# Learned estimates of DFT results for materials that may not exist (not simulated directly)

Y2LaTl3S6 (C2/m), T = 300 K by ML-r²SCAN+rVV10 => median τph (heat carriers) 4.9 ps
W7RuS16 (P4/m), at 300 K by ML-r²SCAN+rVV10 => median τph (heat carriers) 61 ps
Mn2HfO6 (C2/m), T = 300 K by ML-r²SCAN+U => median τph (heat carriers) 18.3 ps
Sc2CuS2O14Te2 (P-1), T = 300 K by ML-r2SCAN meta-GGA => median τph (heat carriers) 6.7 ps
Bi2SrSb2O9 (Cmc2_1), T = 300 K by ML-r2SCAN meta-GGA => median τph (heat carriers) 2.49 ps
GaYCO (P6_3mc), T = 300 K by ML-r2SCAN meta-GGA => median τph (heat carriers) 16.4 ps
ThBaK2S4 (P2/m), T = 300 K by ML-r²SCAN+rVV10 => median τph (heat carriers) 11.2 ps
AgGaSiSe4 (I-4), at 300 K by ML-r²SCAN+rVV10 => median τph (heat carriers) 31.2 ps
SmMn(SeO3)2Br (P-1), at 300 K by ML-r²SCAN+U => median τph (heat carriers) 6.7 ps
MnPbO3 (P4mm), T = 300 K by ML-r2SCAN meta-GGA => median τph (heat carriers) 18.9 ps
BeCd2Te3 (Imm2), T = 300 K by ML-r2SCAN meta-GGA => median τph (heat carriers) 59 ps
K2PtI4 (P4/mmm), at 300 K by ML-r²SCAN+rVV10 => median τph (heat carriers) 7.8 ps
ordered Mg2Ge0.5Si0.5 (R-3m), T = 300 K by ML-r2SCAN meta-GGA => median τph (heat carriers) 6.6 ps
AgGa2KAs4O14 (P-1), T = 300 K by ML-r2SCAN meta-GGA => median τph (heat carriers) 1.95 ps
Sr3SiC2O4 (Pnma), T = 300 K by ML-r2SCAN meta-GGA => median τph (heat carriers) 4.8 ps
BaB4O7 (Pmn21), at 300 K by ML-r2SCAN meta-GGA => median τph (heat carriers) 16.3 ps